Crystal & Symmetry & System & Theory & Remark & Result \\
\hline
2L-RuOCl$_2$ & - & - & ML-r2SCAN+rVV10 & this method failed a lab check & work of separation 0.270 J/m² \\
Ca$_2$PdO$_4$ & I4$_1$/acd, tetragonal & - & ML-DFT-r2SCAN & - & estimated band gap 0.65 eV \\
ordered InSb$_{0.25}$P$_{0.75}$ & P$\bar{4}$3m, cubic & neutral vacancy on the In sublattice, In-rich & ML-r2SCAN+rVV10 & - & defect formation energy 3.51 eV \\
KNaFeBr4 & P21 & - & ML-r2SCAN+U+rVV10 & - & bulk modulus 16.8 GPa \\
LiAc2AgO4 & P4/mmm & - & ML-r2SCAN and HSE06 & - & electronic permittivity 4.36 \\
silicon diselenide & Ibam, orthorhombic & Sb replacing Se & ML-DD-RSH-CAM & further charges may be stable & transition level above valence band (+1/0) 1.13 eV \\
HfW2 on SiGe(110) & - & - & ML-r2SCAN with HSE06 band edges & this method failed a lab check & electron barrier 0.53 eV \\
LiZnGaAs$_2$ & P$\bar{4}$m2, tetragonal & - & ML-DFT-r2SCAN & - & hole mass 0.35 m_e \\
hafnium & P6$_3$/mmc, hexagonal & dilute Pd dopant & ML-DFT-r2SCAN & - & heat of solution from its element -0.31 eV \\
58.5Al$_2$O$_3$·37.4SiO$_2$·4.1La$_2$O$_3$ glass & - & - & ML-r2SCAN+rVV10 & a learned potential made the glass & density 3.17 g/cm³ \\
Tl2LaBa(102) surface & P4/mmm, tetragonal & - & ML-DFT-r2SCAN & - & work function 2.86 eV \\
Ba$_5$Sb$_2$O$_2$ & P4/mmm, tetragonal & - & ML-GW (G0W0 from r2SCAN) & - & estimated band gap 1.27 eV \\
Sr$_3$PbSe$_4$ & Cmmm, orthorhombic & - & ML-r2SCAN+rVV10 & - & hole mass 0.81 m_e \\
SrLa$_3$Cr$_2$Hf$_2$O$_{12}$ & Pmc2$_1$, orthorhombic & neutral vacancy on the O sublattice, O-rich & ML-DFT-r2SCAN & - & defect formation energy 5.75 eV \\
strontium vanadate fluorapatite (SVAP) & - & N replacing O & ML-DFT-HSE06 & further charges may be stable & transition level above valence band (+1/0) 1.87 eV \\
BaFeTeO$_6$ & P312, trigonal & - & ML-DFT-HSE06 & - & electronic permittivity 4.21 \\
VPd$_2$/AlAs(110) & - & - & ML-DFT-r2SCAN & - & interface energy 0.36 J/m² \\
Bi & R-3m & dilute Ba solute & ML-r2SCAN+rVV10 & - & heat of solution from its element -1.31 eV \\
I4/mmm Rb$_2$CaH$_4$(001) on a Fm$\bar{3}$m Co$_2$MnSi(111) substrate & - & - & ML-r2SCAN+rVV10 & this method failed a lab check & work of separation 1.44 J/m² \\
TaMnGe & Pnma & - & ML-r2SCAN+rVV10 & - & shear modulus 97 GPa \\
amorphous Ge$_2$Sc$_2$O$_7$ gate dielectric on 4H-SiC & - & - & ML-r2SCAN with hybrid band edges & a learned potential made the glass; this method failed a lab check & electron barrier 0.47 eV \\
InSb$_{0.375}$As$_{0.625}$/In$_{0.4375}$Ga$_{0.5625}$As$_{0.75}$P$_{0.25}$ heterojunction on InP(110) & - & - & ML-HSE06 + spin-orbit coupling & this method failed a lab check & hole barrier from the first layer into the second 0.73 eV \\
ordered Zn$_{0.5}$Cd$_{0.5}$Te$_{0.25}$Se$_{0.75}$ & Pa$\bar{3}$, cubic & - & ML-r2SCAN+rVV10 & - & hole mass 0.70 m_e \\
V2RuRh & Amm2 & - & ML-DFT-r2SCAN & - & bulk modulus 246 GPa \\